GdSi2 on H-terminated diamond(001) by ML-DFT (r2SCAN) => interface energy E$_{int}$ 1.05 J m⁻²
TiGe$_7$O$_{16}$ (space group P2/m) by ML-hybrid DFT (HSE06) => clamped-ion dielectric permittivity ε(∞) 4.13
film of Zr$_5$Si$_3$ on Ga$_2$AsP(001) by ML-DFT (r2SCAN) => interface energy E$_{int}$ 0.05 J m⁻²
Pmn2$_1$ Cu$_2$HgSiSe$_4$(010) deposited on I4/mcm Ta$_2$Ni(110) by ML-r2SCAN+rVV10 (remark: this method failed a lab check) => work of separation (WoS) 3.07 J m⁻²
TiNbSe$_4$ homobilayer by ML-r2SCAN+rVV10 (remark: this method failed a lab check) => reversible work of separation per unit interface area 0.356 J m⁻²
Fe$_2$O$_5$ (space group R3) by ML-r2SCAN+D4 => shear modulus 46.1 GPa
ScRh3N (space group Pm-3m) by ML-SCAN => formation energy from the elements -0.63 eV per atom
junction between PbTiO$_3$ and NaNbO$_3$, coherently strained to (001)-oriented La$_{0.5}$Bi$_{0.5}$Al$_{0.25}$Sc$_{0.75}$O$_3$ by an ML model of a dielectric-dependent hybrid + spin-orbit coupling (remark: this method failed a lab check) => valence-band offset (first layer minus the second layer) 1.11 eV
AlCr$_3$W$_2$O$_{12}$ (space group P2/c) by ML-DFT (r2SCAN) => static k value 17.7
Fm$\bar{3}$m Na$_2$Te(110) covered by F$\bar{4}$3m DyNiSb(100) by ML-r2SCAN+rVV10 with HSE06 band edges (remark: 4f levels left out) => valence-band offset (film minus the substrate) 2.26 eV
non-crystalline 81.7SiO$_2$·10.1Al$_2$O$_3$·8.3Y$_2$O$_3$ by ML-DFT (r2SCAN) (remark: a learned potential made the glass) => estimated E$_g$ (with band tails) 4.75 eV
BaSr$_2$SnO$_5$ (space group P1), K-on-O substitution (KO) by ML-hybrid DFT (HSE06) (remark: further charges may be stable) => (-/0) CTL above the VBM 3.46 eV
PbCaBaCl6 (space group P312) by ML-r2SCAN+rVV10 => m$_h$* 3.8 m_0
Au$_3$Hg(0001) surface (space group P6$_3$/mmc) by ML-DFT (r2SCAN) => surface energy per unit area 0.64 J m⁻²
B12H22Br3OSb (space group Cc) by ML-hybrid DFT (HSE06) => estimated energy gap 4.88 eV
LaAg$_3$F$_6$(110) surface (space group P2$_1$/c), from the bulk band edges by ML-hybrid DFT (HSE06) => ionisation energy 7.38 eV
FeSi$_3$P$_5$ (space group P1), temperature: 300 by ML-r2SCAN+rVV10 => direction-averaged phonon thermal conductivity of the isotopically pure crystal at 300 K from the Boltzmann transport equation with r2SCAN 39 W/(m·K)
SrNb$_2$O$_6$ (space group C2/c) by ML-DFT (r2SCAN) => B$_0$ 114 GPa
Rh (space group P6$_3$/mmc), dilute limit of Cu doping by ML-DFT (r2SCAN) => dissolution energy from the elemental solute 0.26 eV
non-crystalline Al$_{0.87}$Bi$_{0.13}$O$_{0.93}$N$_{0.38}$ by ML-r2SCAN with HSE06's shift (remark: a learned potential made the glass; this method failed a lab check) => estimated Tauc gap energy E$_T$ 3.79 eV
film of ScIr$_2$ on Si(110) by ML-r2SCAN with HSE06 band edges (remark: this method failed a lab check) => n-SBH 0.54 eV
Mn$_3$Sn$_3$Mo$_2$O$_{12}$ (space group Ia$\bar{3}$d) by ML-r2SCAN+U (remark: without LO-TO splitting) => top zone-centre optical mode 741 cm⁻¹
Y$_2$MgMoO$_6$ (space group P2$_1$/c), single Mg ↔ Mo site swap, charge: 0 by ML-r2SCAN+U => formation energy of a pair of neighbouring anti-site defects 0.82 eV
Os(0001)–LaAlO$_3$(10$\bar{1}$0) interface by ML-r2SCAN+rVV10 (remark: this method failed a lab check) => interfacial cleavage energy 1.12 J m⁻²